Task: estimate the ML-r2SCAN+rVV10 result for a-P–Te–Se (13 at.% P, 25 at.% Te and 62 at.% Se) (remark: a learned potential made the glass).
Answer: mass density ρm 4.5 g cm⁻³

Task: estimate the ML-r2SCAN+rVV10 result for a-SiBPOx (Si:B:P = 62:30:8) (remark: a learned potential made the glass).
Answer: mass density ρm 2.1 g cm⁻³

Task: estimate the ML-r2SCAN+rVV10 result for a-AlTiSrOx (Al:Ti:Sr = 56:32:12) (remark: a learned potential made the glass).
Answer: mass density ρm 3.6 g cm⁻³

Q: What does ML-r2SCAN+rVV10 give for amorphous Ge32As9Se37Te22 (remark: a learned potential made the glass)?
A: The mass density ρm is 4.7 g cm⁻³.

Task: estimate the ML-r2SCAN+rVV10 result for a-AlTaHfGaOx (Al:Ta:Hf:Ga = 30:26:25:19) (remark: a learned potential made the glass).
Answer: mass density ρm 6.7 g cm⁻³

Task: estimate the ML-r2SCAN+rVV10 result for amorphous Ba95Ti5 oxide (remark: a learned potential made the glass).
Answer: mass density ρm 5.4 g cm⁻³

Q: What does ML-r2SCAN+rVV10 give for a-SiNbHfBiOx (Si:Nb:Hf:Bi = 34:29:23:14) (remark: a learned potential made the glass)?
A: The mass density ρm is 5.2 g cm⁻³.

Task: estimate the ML-r2SCAN+rVV10 result for a-TaPbSiOx (Ta:Pb:Si = 52:36:12) (remark: a learned potential made the glass).
Answer: mass density ρm 7.4 g cm⁻³

Task: estimate the ML-r2SCAN+rVV10 result for amorphous La61Sr39 oxide (remark: a learned potential made the glass).
Answer: mass density ρm 5.4 g cm⁻³

Q: What does ML-r2SCAN+rVV10 give for a-Ga–Ge–Te–Se (16 at.% Ga, 6 at.% Ge, 49 at.% Te and 29 at.% Se) (remark: a learned potential made the glass)?
A: The mass density ρm is 5.2 g cm⁻³.

Task: estimate the ML-r2SCAN+rVV10 result for amorphous Zr44Ba40Bi16 oxide (remark: a learned potential made the glass).
Answer: mass density ρm 5.8 g cm⁻³

Task: estimate the ML-r2SCAN+rVV10 result for amorphous Co63Hf22La9Ti6 oxide (remark: a learned potential made the glass).
Answer: mass density ρm 6.8 g cm⁻³

Task: estimate the ML-r2SCAN+rVV10 result for a-Mg–Te–S (65 at.% Mg, 18 at.% Te and 17 at.% S) (remark: a learned potential made the glass).
Answer: mass density ρm 3.0 g cm⁻³

Task: estimate the ML-r2SCAN+rVV10 result for a-AlSiBaOx (Al:Si:Ba = 55:31:14) (remark: a learned potential made the glass).
Answer: mass density ρm 3.2 g cm⁻³

Task: estimate the ML-r2SCAN+rVV10 result for a-SiPZrOx (Si:P:Zr = 66:19:15) (remark: a learned potential made the glass).
Answer: mass density ρm 2.6 g cm⁻³

Task: estimate the ML-r²SCAN result for Fe–Ni–Si–B metallic glass (61 at.% Fe, 19 at.% Ni, 11 at.% Si and 9 at.% B) (remark: a learned potential made the glass).
Answer: mass density ρm 7.4 g cm⁻³

Q: What does ML-r2SCAN+rVV10 give for amorphous Nb47Ti31Ge22 oxide (remark: a learned potential made the glass)?
A: The mass density ρm is 4.1 g cm⁻³.

Task: estimate the ML-r2SCAN+rVV10 result for amorphous Y51Hf49 oxynitride with 10% N (remark: a learned potential made the glass).
Answer: mass density ρm 7.3 g cm⁻³

Q: What does ML-r2SCAN+rVV10 give for amorphous aluminum lanthanum indium oxide (Al0.77La0.18In0.05O1.5) (remark: a learned potential made the glass)?
A: The mass density ρm is 4.1 g cm⁻³.

Q: What does ML-r2SCAN+rVV10 give for amorphous Ge40As7Se53 (remark: a learned potential made the glass)?
A: The mass density ρm is 4.6 g cm⁻³.

Task: estimate the ML-r²SCAN result for Co–W–B metallic glass (62 at.% Co, 14 at.% W and 24 at.% B) (remark: a learned potential made the glass).
Answer: mass density ρm 10.6 g cm⁻³

Q: What does ML-r2SCAN+rVV10 give for amorphous Si45Al38B17 oxynitride with 16% N (remark: a learned potential made the glass)?
A: The mass density ρm is 2.6 g cm⁻³.

Task: estimate the ML-r2SCAN+rVV10 result for a-SiZnBOx (Si:Zn:B = 47:45:8) (remark: a learned potential made the glass).
Answer: mass density ρm 3.4 g cm⁻³

Task: estimate the ML-r2SCAN+rVV10 result for amorphous Si57Al29Cu14 oxide (remark: a learned potential made the glass).
Answer: mass density ρm 2.7 g cm⁻³

Q: What does ML-r²SCAN give for Fe–W–Si metallic glass (74 at.% Fe, 6 at.% W and 20 at.% Si) (remark: a learned potential made the glass)?
A: The mass density ρm is 8.0 g cm⁻³.

Q: What does ML-r2SCAN+rVV10 give for amorphous Fe92B8 oxynitride with 82% N (remark: a learned potential made the glass)?
A: The mass density ρm is 5.3 g cm⁻³.

Task: estimate the ML-r2SCAN+rVV10 result for a-In–Ge–As–Se (9 at.% In, 6 at.% Ge, 43 at.% As and 42 at.% Se) (remark: a learned potential made the glass).
Answer: mass density ρm 4.8 g cm⁻³

Task: estimate the ML-r2SCAN+rVV10 result for a-Sn-Ga-In-O (cation ratio Sn:Ga:In = 48:40:12) (remark: a learned potential made the glass).
Answer: mass density ρm 6.2 g cm⁻³

Task: estimate the ML-r2SCAN+rVV10 result for a-ZnTiSiOx (Zn:Ti:Si = 72:20:8) (remark: a learned potential made the glass).
Answer: mass density ρm 4.9 g cm⁻³

Task: estimate the ML-r2SCAN+rVV10 result for a-ZrPLuAlOx (Zr:P:Lu:Al = 39:30:17:14) (remark: a learned potential made the glass).
Answer: mass density ρm 4.7 g cm⁻³

Task: estimate the ML-r2SCAN+rVV10 result for amorphous Zn76P24 oxide (remark: a learned potential made the glass).
Answer: mass density ρm 4.6 g cm⁻³

Q: What does ML-r2SCAN+rVV10 give for a-Sb–Se (4 at.% Sb and 96 at.% Se) (remark: a learned potential made the glass)?
A: The mass density ρm is 4.3 g cm⁻³.